Surrogate-model predictions

compound, functional, remark, result
P3̄m1 PtTe₂ (0001) on a Pm3̄m LaPb₃ (111) substrate, ML-predicted r2SCAN+rVV10, -, interface separation energy 0.84 J/m2
I4/mcm Hf₂Ge (101) on an I4/mmm MoSi₂ (001) substrate, ML-predicted r2SCAN+rVV10, -, interface separation energy 3.43 J/m2
Pm3̄n Nb₃Ge (110) on a P6̄m2 MoP (101̄1) substrate, ML-predicted r2SCAN+rVV10, -, interface separation energy 4.19 J/m2
Fm3̄m Th (111) on a Pbcn Mo₂C (101) substrate, ML-predicted r2SCAN+rVV10, -, interface separation energy 3.91 J/m2
R3̄m Pt₂Te₃ (0001) on a Pm3̄n Nb₃Ge (110) substrate, ML-predicted r2SCAN+rVV10, -, interface separation energy 2.26 J/m2
Cmcm ScGe (010) on a P3̄m1 MgCl₂ (0001) substrate, ML-predicted r2SCAN+rVV10, this method failed a lab check: work of separation, interface separation energy 0.25 J/m2
Fm-3m Ag(100) on I222 Ag2BaSnSe4(001), ML-predicted r2SCAN+rVV10, this method failed a lab check: work of separation, interface separation energy 0.79 J/m2
Im-3m Mo(110) on P6/mmm YSi2(10-11), ML-predicted r2SCAN+rVV10, -, interface separation energy 3.61 J/m2
Pt (001)/ZrSi₂ (001) (C49 structure) interface, ML-predicted r2SCAN+rVV10, "this method has passed no lab check, and failed one on pairs that react", work of interfacial separation per unit area 4.89 J/m2
P2₁2₁2₁ BeO₂H₂ (001) on a P3̄m1 Tm₂O₂S (0001) substrate, ML-predicted r2SCAN+rVV10, -, interface separation energy 0.9 J/m2
P3̄m1 Mg₃Sb₂ (0001) on a Pm3̄m LaAlO₃ (110) substrate, ML-predicted r2SCAN+rVV10, -, interface separation energy 1.25 J/m2
V (110)/V₂O₅ (001) (shcherbinaite structure) interface, ML-predicted r2SCAN+rVV10, this method failed a lab check: a work of adhesion's change between two substrates, work of interfacial separation per unit area 3.83 J/m2
P63/mmc Tc(0001) on P63/mmc Nb2AlC(10-10), ML-predicted r2SCAN+rVV10, -, interface separation energy 3.04 J/m2
Fm3̄m DyH₂ (111) on a P6₃/mmc Co (0001) substrate, ML-predicted r2SCAN+rVV10, -, interface separation energy 2.4 J/m2
Pnma NiSi(111) on Pm-3m TmMg(110), ML-predicted r2SCAN+rVV10, -, interface separation energy 3.37 J/m2
R3̄m BaGeF₆ (112̄0) on a Cmcm CaSO₄ (001) substrate, ML-predicted r2SCAN+rVV10, -, interface separation energy 0.41 J/m2
Pm3̄m MgPd (110) on a R3̄m Y₂C (0001) substrate, ML-predicted r2SCAN+rVV10, -, interface separation energy 2.39 J/m2
Fm3̄m Fe₃Si (110) on a P3̄m1 Ni₂In₃ (011̄1) substrate, ML-predicted r2SCAN+rVV10, -, interface separation energy 2.45 J/m2
Fd3̄m YNi₂ (100) on a Pm3̄m TbZn (100) substrate, ML-predicted r2SCAN+rVV10, -, interface separation energy 3.34 J/m2
P2₁3 CoSi (111) on a R3̄m B₆As (0001) substrate, ML-predicted r2SCAN+rVV10, this method failed a lab check: work of separation, interface separation energy 3.81 J/m2
Pm-3m CsAu(100) on Pca21 PtGeSe(100), ML-predicted r2SCAN+rVV10, -, interface separation energy 1.11 J/m2
P63/mmc PdTe(0001) on Fm-3m Co(111), ML-predicted r2SCAN+rVV10, -, interface separation energy 2.33 J/m2
P6222 NbGe2(10-11) on P21/c ZrO2(110), ML-predicted r2SCAN+rVV10, this method failed a lab check: work of separation, interface separation energy 1.23 J/m2
Fm3̄m Li₂O (111) on a Fdd2 PtF₄ (100) substrate, ML-predicted r2SCAN+rVV10, -, interface separation energy 1.37 J/m2
Fm-3m NdSe(100) on P-3m1 Ba5Nb4O15(0001), ML-predicted r2SCAN+rVV10, this method failed a lab check: work of separation, interface separation energy 0.98 J/m2
P2₁2₁2₁ GeF₂ (100) on a Pmc2₁ AlGaN₂ (100) [wurtzite (11-20)] substrate, ML-predicted r2SCAN+rVV10, -, interface separation energy 1.39 J/m2
I4₁/amd MoB (001) on an I4₁/amd ScVO₄ (110) substrate, ML-predicted r2SCAN+rVV10, this method failed a lab check: work of separation, interface separation energy 1.3 J/m2
Cmcm ZrSi (111) on a C2/m HgCdO₂ (100) substrate, ML-predicted r2SCAN+rVV10, this method failed a lab check: work of separation, interface separation energy 2.2 J/m2
Fddd TiGe2(111) on P63/mmc Tc(0001), ML-predicted r2SCAN+rVV10, -, interface separation energy 3.33 J/m2
Pnma Co₂Si (100) on a P2₁/c La₂SiO₅ (100) substrate, ML-predicted r2SCAN+rVV10, this method failed a lab check: work of separation, interface separation energy 1.63 J/m2
P4/mbm Nb₃B₂ (111) on an I4̄2d ZnCN₂ (100) substrate, ML-predicted r2SCAN+rVV10, this method failed a lab check: work of separation, interface separation energy 1.34 J/m2
P3̄m1 SiTe₂ (0001) on a P4/mmm FePt (100) substrate, ML-predicted r2SCAN+rVV10, -, interface separation energy 2.23 J/m2